| Compound | Theory | Remark | Hole barrier from the first layer into the second [eV] |
|---|---|---|---|
| InAs0.5P0.5–In0.6875Ga0.3125As0.5P0.5 heterointerface, strained to InP (001) | ML-HSE06 + SOC | this method failed a lab check | 0.05 |
| In0.6875Ga0.3125Sb–In0.75Al0.25Sb heterointerface, strained to InAs0.1875Sb0.8125 (001) | ML-HSE06 + SOC | this method failed a lab check | 0.13 |
| In0.25Ga0.75As0.6875Sb0.3125/In0.1875Ga0.8125As0.6875Sb0.3125 on InP(001) | ML-HSE06 + SOC | this method failed a lab check | 0.01 |
| Ge/Hg0.25Cd0.1875Mg0.5625S0.75Te0.25 on InP(110) | ML-HSE06 + SOC | this method failed a lab check | 1.51 |
| In0.6875Ga0.3125Sb/InSb on Al0.25Ga0.75Sb(001) | ML-HSE06 + SOC | this method failed a lab check | -0.09 |
| InAs–Hg0.0625Zn0.9375Te heterointerface, strained to GaSb (001) | ML-HSE06 + SOC | this method failed a lab check | 0.03 |
| AlAs0.5625Sb0.4375–In0.5Al0.5As0.5Sb0.5 heterointerface, strained to Zn0.9375Mg0.0625Te (110) | ML-HSE06 + SOC | this method failed a lab check | -0.16 |
| GaAs0.75Sb0.25–GaAs0.8125P0.1875 heterointerface, strained to Al0.6875Ga0.3125As0.625Sb0.375 (001) | ML-HSE06 + SOC | this method failed a lab check | 0.17 |
| Si0.5625Ge0.4375–Si0.4375Ge0.5Sn0.0625 heterointerface, strained to Si0.5Ge0.5 (001) | ML-HSE06 + SOC | this method failed a lab check | -0.26 |
| GaP0.5625Sb0.4375–AlAs0.875Sb0.125 heterointerface, strained to AlAs0.75Sb0.25 (001) | ML-HSE06 + SOC | this method failed a lab check | 0.60 |
| Ge–In0.1875Al0.4375Ga0.375P heterointerface, strained to Ge (110) | ML-HSE06 + SOC | this method failed a lab check | 1.25 |
| Si0.9375Ge0.0625–Si0.875Ge0.125 heterointerface, strained to Si0.875Ge0.125 (110) | ML-HSE06 + SOC | this method failed a lab check | -0.05 |
| GaAs–In0.5Al0.5As0.625P0.375 heterointerface, strained to GaAs (110) | ML-HSE06 + SOC | this method failed a lab check | 0.26 |
| ZnTe/Si0.46875Ge0.53125 on Ge(110) | ML-HSE06 + SOC | this method failed a lab check | 0.03 |
| Si0.28125Ge0.71875–AlAs heterointerface, strained to InP (110) | ML-HSE06 + SOC | this method failed a lab check | 0.97 |
| GaAs0.4375Sb0.5625–In0.25Al0.75As0.1875Sb0.8125 heterointerface, strained to InP (110) | ML-HSE06 + SOC | this method failed a lab check | -0.06 |